ML-HSE06 predicts that TiSiTaOxNy glass (Ti:Si:Ta = 48:39:13, O:N = 66:34) (remark: a learned potential made the glass) has a predicted bandgap with tail states of 2.97 eV.
ML-r2SCAN with HSE06's shift gives amorphous Ta63Hf28P9 oxide (remark: a learned potential made the glass; this method failed a lab check) a predicted Tauc gap of 4.82 eV.
an ML model of a learned potential predicts that amorphous Sb36As32Se32 has a ρ_mass of 5.26 g/cc.
ML-r²SCAN predicts that LiGd4AuO8 [P21/c] has a static relative permittivity of 17.8.
ML-r²SCAN predicts that V3PbC [Pm-3m] (remark: without LO-TO splitting) has a highest Γ-point phonon frequency of 601 cm-1.
ML-r2SCAN+rVV10 gives CdAl2Cl8 [I41/acd] a valence-band hole effective mass of 9.8 m₀.
ML-r²SCAN gives CsNi4H8 [I-4m2] a predicted bandgap of 0.00 eV.
ML-r²SCAN predicts that the (101) surface of C20H13BrO5 [P-1] has an ionization energy of 5.82 eV.
ML-DD-RSH-CAM gives a native O interstitial (O_i) in LuB3O6 [P21/c] (remark: further charges may be stable) a (0/+) thermodynamic transition level above the valence band edge of 2.25 eV.
ML-r²SCAN predicts that the (01-12) surface of Hf6ON [R-3] has a work function of 3.51 eV.
ML-r2SCAN+rVV10 gives the (210) surface of Sr2ZnTaO5F [Pc] a surface energy γ of 1.27 J m-2.
an ML model of an optimally tuned hybrid with spin-orbit coupling predicts that Al4C2SeS [Pc] has a predicted bandgap of 3.53 eV.